Machine-learning estimates for real and hypothetical materials (not simulated directly)

[ML-r2SCAN] Hf3Zn3Sn6Se2O (P4mm): G-modulus = 40.2 GPa
[ML-r2SCAN+rVV10] orthorhombic inverse perovskite Ca3GeO (Pnma): G-modulus = 48.9 GPa
[ML-r2SCAN] IrMoNb6Re2 (Amm2): G-modulus = 111 GPa
[ML-r2SCAN] MgAu4Al3 (P4/mmm): G-modulus = 27.4 GPa
[ML-r2SCAN+rVV10] SSe3 (P3121): G-modulus = 10.0 GPa
[ML-PBEsol] AlKTe2 (I-42d): G-modulus = 8.4 GPa
[ML-r2SCAN+rVV10] Er2RhSi17Sn2 (P63/mmc): G-modulus = 50 GPa
[ML-r2SCAN] tetragonal AgO: G-modulus = 20.7 GPa
[ML-r2SCAN] C2F6 (C2/m): G-modulus = 4.51 GPa
[ML-r2SCAN+rVV10] BaGe2Se5 (Fd-3m): G-modulus = 13.9 GPa
[ML-PBEsol] Hf2Ru (P-3m1): G-modulus = 62 GPa
[ML-r2SCAN+rVV10] Ge2InNa2Yb (Pmc21): G-modulus = 27.2 GPa
[ML-r2SCAN+rVV10] GaGeNaP4Si (I-4): G-modulus = 29.2 GPa
[ML-r2SCAN+rVV10] Co2Si3Te7 (P2/c): G-modulus = 19.6 GPa
[ML-r2SCAN] Pd8Ti (I4/mmm): G-modulus = 61 GPa
[ML-r2SCAN] Re5V4W (P4/mmm): G-modulus = 152 GPa
[ML-r2SCAN] Cr2Si (C2/m): G-modulus = 105 GPa
[ML-r2SCAN] Au5Ga2Zn (Cmmm): G-modulus = 16.5 GPa
[ML-r2SCAN] Lu7Ni2Te2 (Imm2): G-modulus = 36.2 GPa
[ML-r2SCAN+U] Ba3Cr2O6 (P21): G-modulus = 40.9 GPa
[ML-r2SCAN] Co4Sn2Y3 (C2/m): G-modulus = 41.3 GPa
[ML-r2SCAN] O6RhTl3 (R-3): G-modulus = 38.8 GPa
[ML-r2SCAN] Au2PtRuZr3 (P-3m1): G-modulus = 39.7 GPa
[ML-r2SCAN] Al26AuMg3Rh8Zr4 (P-6): G-modulus = 71 GPa